ML-r2SCAN+rVV10 predicts that Ta5Si3(110) (I4/mcm)/CdSe(10-10) (P63mc) (remark: this method failed a lab check) has a work per unit area to separate the interface into two free surfaces of 2.05 J/m^2.